Surrogate-model predictions

tetragonal Ba2SnO4 (001) grown on cubic MgAl2O4 (100) / ML-estimated r2SCAN+rVV10 / interfacial work of separation 1.33 J/m²
Rh (111) bonded to VSi-terminated V3Si (001) / ML-estimated r2SCAN+rVV10 (remark: this method has passed no lab check, and failed one on pairs that react) / interfacial work of separation 5.79 J/m²
Fd-3m LuIr2(100) on P4/nmm ZrSiSe(001) / ML-estimated r2SCAN+rVV10 / interfacial work of separation 1.64 J/m²
cubic YB12 (111) grown on trigonal MgCl2 (0001) / ML-estimated r2SCAN+rVV10 (remark: this method failed a lab check: work of separation) / interfacial work of separation 0.19 J/m²
R-3c Ni3C(11-23) on P63/m Nb3Te4(10-10) / ML-estimated r2SCAN+rVV10 / interfacial work of separation 1.95 J/m²
rhombohedral B6As (10-11) grown on tetragonal CdZnTe2 (112) [zincblende (110)] / ML-estimated r2SCAN+rVV10 / interfacial work of separation 1.69 J/m²
tetragonal TiGa3 (112) grown on hcp Lu (10-10) / ML-estimated r2SCAN+rVV10 / interfacial work of separation 2.91 J/m²
tetragonal CsN3 (112) grown on trigonal MgCl2 (0001) / ML-estimated r2SCAN+rVV10 / interfacial work of separation 0.19 J/m²
cubic K2SiF6 (110) grown on hexagonal MoS2 (0001) / ML-estimated r2SCAN+rVV10 / interfacial work of separation 0.22 J/m²
hexagonal C (0001) grown on rhombohedral Sb (0001) / ML-estimated r2SCAN+rVV10 / interfacial work of separation 0.28 J/m²
Heusler Co2MnGe (111) grown on tetragonal Ag2BaGeS4 (100) / ML-estimated r2SCAN+rVV10 (remark: this method failed a lab check: work of separation) / interfacial work of separation 1.97 J/m²
cubic ScPt3 (111) grown on tetragonal CuAlSe2 (103) / ML-estimated r2SCAN+rVV10 (remark: this method failed a lab check: work of separation) / interfacial work of separation 1.94 J/m²
cubic YMg (111) grown on cubic LaTe (100) / ML-estimated r2SCAN+rVV10 / interfacial work of separation 1.2 J/m²
cubic Nb3Al2C (100) grown on orthorhombic TiSi (210) / ML-estimated r2SCAN+rVV10 / interfacial work of separation 3.45 J/m²
hexagonal Sm (0001) grown on orthorhombic Ag3Sn (021) / ML-estimated r2SCAN+rVV10 / interfacial work of separation 2.31 J/m²
antifluorite Rh2P (111) grown on monoclinic CuAl (10-1) / ML-estimated r2SCAN+rVV10 / interfacial work of separation 3.14 J/m²
cubic ZrIr3 (100) grown on skutterudite IrAs3 (100) / ML-estimated r2SCAN+rVV10 (remark: this method failed a lab check: work of separation) / interfacial work of separation 3.44 J/m²
tetragonal CsAuCl3 (112) grown on orthorhombic antiperovskite Sr3SiO (100) / ML-estimated r2SCAN+rVV10 / interfacial work of separation 1.94 J/m²
orthorhombic PdGe (101) grown on hexagonal CaAgAs (10-10) / ML-estimated r2SCAN+rVV10 (remark: this method failed a lab check: work of separation) / interfacial work of separation 1.77 J/m²
cubic K2PdCl6 (111) grown on orthorhombic BaPdS2 (010) / ML-estimated r2SCAN+rVV10 / interfacial work of separation 0.67 J/m²
cubic AuZn (110) grown on rhombohedral Y2C (10-14) / ML-estimated r2SCAN+rVV10 / interfacial work of separation 2.49 J/m²
B2 TiRe (110) grown on monoclinic SrBi2O4 (100) / ML-estimated r2SCAN+rVV10 (remark: this method failed a lab check: work of separation) / interfacial work of separation 1.52 J/m²
orthorhombic ZrSi (010) grown on hexagonal Ru (10-11) / ML-estimated r2SCAN+rVV10 / interfacial work of separation 5.02 J/m²
tetragonal RbN3 (100) grown on tetragonal BaSe3 (100) / ML-estimated r2SCAN+rVV10 / interfacial work of separation 0.28 J/m²
TiO2 (100) (P4_2/mnm) grown on cubic GaP (111)B / ML-estimated r2SCAN+rVV10 / interfacial work of separation 0.52 J/m²
orthorhombic SnS (100) grown on orthorhombic La3TaO7 (110) / ML-estimated r2SCAN+rVV10 / interfacial work of separation 0.8 J/m²
P6/mmm YCo5(10-10) on R-3m NaInS2(10-14) / ML-estimated r2SCAN+rVV10 (remark: this method failed a lab check: work of separation) / interfacial work of separation 1.7 J/m²
Pm-3m YPt3(111) on R-3c Fe2O3(0001) / ML-estimated r2SCAN+rVV10 (remark: this method failed a lab check: work of separation) / interfacial work of separation 2.42 J/m²
rock-salt GdSb (100) grown on fcc Al (100) / ML-estimated r2SCAN+rVV10 / interfacial work of separation 1.37 J/m²
Pd (001) bonded to ZrN (110) / ML-estimated r2SCAN+rVV10 (remark: this method has passed no lab check, and failed one on pairs that react) / interfacial work of separation 4.17 J/m²
tetragonal NbAs (001) grown on antiperovskite Ti3InN (110) / ML-estimated r2SCAN+rVV10 / interfacial work of separation 4.16 J/m²
Be (0001) bonded to ZnWO4 (010) / ML-estimated r2SCAN+rVV10 (remark: this method failed a lab check: a work of adhesion's change between two substrates) / interfacial work of separation 1.1 J/m²